BL CaBr2(H2O)2; ML-r2SCAN+rVV10 (remark: this method failed a lab check); work of separation: 0.367 J/m²
orthorhombic La4GaGe3 (lanthanum gallium germanide) (space group Pmm2, orthorhombic), interchange of one Ge atom and one La atom, charge: 0; ML-DFT-r2SCAN; energy to exchange two nearby atoms: 4.25 eV
monoclinic ordered SnSiS3 (011) surface (space group P2_1/c, monoclinic), from the bulk band edges; ML-DFT-r2SCAN; ionization potential: 5.70 eV
trigonal YCSbO6 (space group P312, trigonal); ML-DFT-HSE06; predicted band gap: 5.32 eV
triclinic SrAg(SO4)2 (space group P-1, triclinic), for T = 300 K; ML-DFT-r2SCAN; isotopically pure lattice thermal conductivity: 1.50 W/(m K)
orthorhombic Hf4AsC2 (space group Cmcm, orthorhombic); ML-DFT-r2SCAN; plasma frequency: 2.99 eV
Hf2ZrC2 (space group C2/m), (31-1) surface; ML-DFT-r2SCAN; surface energy: 1.95 J/m2
NaSn (space group Fm-3m), (110) surface; ML-DFT-PBEsol; surface energy: 0.34 J/m2
interface between AuZr and a-SiO2; ML-DFT-r2SCAN (remark: a learned potential made the glass); unrelaxed work of separation: 1.39 J/m²
Ba3CaLa2Zn6Cu6 (space group R-3m); ML-DFT-r2SCAN; bulk modulus: 38.7 GPa
inverse perovskite Sr3GeO (space group Pnma, orthorhombic); ML-GW (G₀W₀@r2SCAN); predicted band gap: 0.97 eV
orthorhombic intermetallic Dy6Rh2Ga (space group Immm, orthorhombic); ML-DFT-r2SCAN; formation energy: -0.65 eV/atom
ZrO2-terminated BaZrO3(001) (cubic perovskite type) covered by Ag(111); ML-r2SCAN+rVV10 with HSE06 band edges; electron barrier: 1.83 eV
tetragonal AuAl2Si (gold aluminum silicide) (space group P4/mmm, tetragonal), (111) slab; ML-r2SCAN+rVV10; work function: 4.39 eV
monoclinic Dy2HfO5 (dysprosium hafnium oxide) (space group C2/c, monoclinic); ML-r2SCANh (remark: 4f levels left out); predicted band gap: 5.61 eV
Li2Cd2Si2Ag4Pd2Se9 (space group P21), Li and Pd on each other's sites, charge: 0; ML-DFT-r2SCAN; energy to exchange two nearby atoms: 0.53 eV
triclinic Tl2Ag4AsPS8 (space group P-1, triclinic); ML-r2SCAN+rVV10; formation energy: -0.29 eV/atom
monoclinic CaScHf3N5 (calcium scandium hafnium nitride) (space group C2/m, monoclinic); ML-DFT-PBEsol; predicted band gap: 0.00 eV
monoclinic Cs7TlSn2Se8 (cesium thallium tin selenide) (space group C2/m, monoclinic); ML-r2SCAN and r2SCAN+rVV10; static dielectric constant: 9.2
Na3OI (space group P63/mmc); ML-r2SCAN and r2SCAN+rVV10; electronic permittivity: 3.19
interface between Hf3Ni and a-HfSiO4; ML-DFT-r2SCAN (remark: a learned potential made the glass); unrelaxed work of separation: 2.93 J/m²
tetragonal HgBiTe4 (mercury bismuth telluride) (space group I4_1md, tetragonal); ML-r2SCAN+U; bulk modulus: 34.1 GPa
K10CaZr12Te10 (space group I-42m); ML-r2SCAN+rVV10; bulk modulus: 27.2 GPa
monolayer MoSSe (Se side down) on IrO2(110); ML-r2SCAN+rVV10 with HSE06 band edges (remark: this method failed a lab check); electron barrier: 1.71 eV
rhombohedral LiCd2Ga2BiTe6 (space group R-3m, rhombohedral); ML-G0W0 with spin-orbit coupling; predicted band gap: 0.49 eV
monoclinic Ba3Sb2Se7 (space group C2/c, monoclinic); ML-r2SCAN+rVV10; electron effective mass: 1.25 m_e
TaN(100)/ML GaS contact; ML-r2SCAN+rVV10 with HSE06 band edges (remark: this method failed a lab check); electron barrier: 0.68 eV
TiV2Al4 (space group C2); ML-r2SCAN, quasi-harmonic to first order; mean linear thermal expansion at 300 K by r2SCAN: 10.3 10⁻⁶/K
glassy Si–Li–B–O (19.4 at.% Si, 17.2 at.% Li, 6.5 at.% B and 57 at.% O); ML-r2SCAN with HSE06's shift (remark: a learned potential made the glass; this method failed a lab check); predicted Tauc gap: 6.85 eV
orthorhombic Ca2TmInSe5 (calcium thulium indium selenide) (space group Cmc2_1, orthorhombic); ML-DFT-HSE06 (remark: 4f levels left out); predicted band gap: 2.24 eV
GaAs0.3125P0.6875/GaAs on InP(001); ML-HSE06 + spin-orbit coupling (remark: this method failed a lab check); electron barrier from the first layer into the second: -0.20 eV
monoclinic Ta2Ir2SnSi (tantalum iridium tin silicide) (space group Pm, monoclinic), (121) slab; ML-DFT-r2SCAN; surface energy: 2.40 J/m2